ML-r2SCAN meta-GGA gives Rh12ZnAl2Ca3 (Pm) an enthalpy of formation of -0.43 eV/atom. ML-r2SCAN meta-GGA gives ordered In0.75Ga0.25P (I-42m) (temperature: 300) an isotropic average of the lattice thermal conductivity tensor at 300 K without isotopic disorder (phonon Boltzmann equation, r2SCAN meta-GGA) of 45 W m-1 K-1. ML-r2SCAN+rVV10 gives Bi4Ti2O9 (P-43m) an enthalpy of formation of -1.99 eV/atom. ML-HSE06 hybrid DFT predicts that Fe3Si5Mo13P7 (P3m1) has an estimated electronic band gap of 0.00 eV. ML-r2SCAN+rVV10 with HSE06 band edges gives GaTe monolayer in contact with Ca2N (remark: this method failed a lab check) a Φ_Bn of 0.48 eV. ML-HSE06 + spin-orbit coupling gives the junction between Zn0.875Mg0.125O and Zn0.6875Mg0.3125O on ZnO(0001) (remark: this method failed a lab check) a valence-band edge of Mg0.125Zn0.875O above that of Mg0.3125Zn0.6875O of 0.19 eV. ML-r2SCAN+rVV10 gives the TiNa2RbCsO4 (011) surface (Ima2) an E_vac − E_VBM of 3.29 eV. ML-r2SCAN+U on a learned potential's paths predicts that Ag vacancy diffusion in AgV2O10P2 (Fdd2) (ion charge: 2, path: the easiest) has a diffusion energy barrier of 1.87 eV.